{"formula": "I-42d MgGeP2(001)/F-43m BN(110) heterojunction", "xc": "ML-r2SCAN+rVV10 with HSE06 band edges", "VBM of MgGeP2 relative to BN [eV]": 2.00}
{"formula": "Fm-3m Xe(110)/R-3m KDyS2(10-11) heterojunction, fit 3", "xc": "ML-r2SCAN+rVV10 with HSE06 band edges", "remark": "4f levels left out", "VBM of Xe relative to KDyS2 [eV]": -2.85}
{"formula": "Pm-3m Ca3PN(110)/R-3m NaErS2(0001) heterojunction", "xc": "ML-r2SCAN+rVV10 with HSE06 band edges", "remark": "4f levels left out", "VBM of Ca3PN relative to NaErS2 [eV]": 2.69}
{"formula": "Fm-3m LaP(100)/Fm-3m PbTe(110) heterojunction, fit 2", "xc": "ML-r2SCAN+rVV10 with HSE06 band edges", "VBM of LaP relative to PbTe [eV]": 0.19}
{"formula": "P4/nmm LaOF(100)/P4_32_12 SiO2(100) heterojunction, fit 2", "xc": "ML-r2SCAN+rVV10 with HSE06 band edges", "VBM of LaOF relative to SiO2 [eV]": 1.13}
{"formula": "F-43m ScPdSb(110)/R-3m BaNiF6(11-20) heterojunction", "xc": "ML-r2SCAN+rVV10 with HSE06 band edges", "VBM of ScPdSb relative to BaNiF6 [eV]": 3.72}
{"formula": "P2_1/c La2Si2O7(001)/F-43m InP(111)A heterojunction, fit 4", "xc": "ML-r2SCAN+rVV10 with HSE06 band edges", "VBM of La2Si2O7 relative to InP [eV]": -3.05}
{"formula": "Fm-3m CsF(100)/P4_2/mnm SnO2(110) heterojunction", "xc": "ML-r2SCAN+rVV10 with HSE06 band edges", "VBM of CsF relative to SnO2 [eV]": 0.06}